Estimated by a model fitted to DFT

ML-predicted r2SCAN+rVV10 run on cubic BaF2(110) covered by orthorhombic perovskite LaCrO3(100) finished: work of separation W_sep = 0.87 J m⁻²
ML-predicted r2SCAN+rVV10 run on cubic HfN(100) covered by cubic Nb3Sn(110) finished: work of separation W_sep = 3.27 J m⁻²
ML-predicted r2SCAN+rVV10 run on orthorhombic Ag3PSe4(010) covered by cubic MgAu(111) (remark: this method failed a lab check: work of separation) finished: work of separation W_sep = 1.25 J m⁻²
ML-predicted r2SCAN+rVV10 run on M-GdNbO4(010) covered by cubic SrF2(111) finished: work of separation W_sep = 0.99 J m⁻²
ML-predicted r2SCAN+rVV10 run on Pt(111) on a ZrSiO4(100) substrate (remark: this method failed a lab check: a work of adhesion's change between two substrates) finished: work of separation W_sep = 0.99 J m⁻²
ML-predicted r2SCAN+rVV10 run on R-3c Ga2O3(01-12) on P63mc CdSe(11-20) finished: work of separation W_sep = 0.81 J m⁻²
ML-predicted r2SCAN+rVV10 run on hexagonal Ta2GaC(0001) covered by cubic TiC(100) finished: work of separation W_sep = 4.33 J m⁻²
ML-predicted r2SCAN+rVV10 run on zircon-type CaCrO4(100) covered by hexagonal BN(0001) finished: work of separation W_sep = 0.3 J m⁻²
ML-predicted r2SCAN+rVV10 run on vacancy-ordered double perovskite Cs2ZrCl6(111) covered by monoclinic V2O5(001) finished: work of separation W_sep = 0.2 J m⁻²
ML-predicted r2SCAN+rVV10 run on cubic BaZrO3(100) covered by cubic ZnTe(100) finished: work of separation W_sep = 1.04 J m⁻²
ML-predicted r2SCAN+rVV10 run on W5Si3-type V5Si3(101) covered by hexagonal close-packed Os(0001) finished: work of separation W_sep = 5.34 J m⁻²
ML-predicted r2SCAN+rVV10 run on body-centered cubic Li(100) covered by ζ-Fe2N-type W2C(111) finished: work of separation W_sep = 2.69 J m⁻²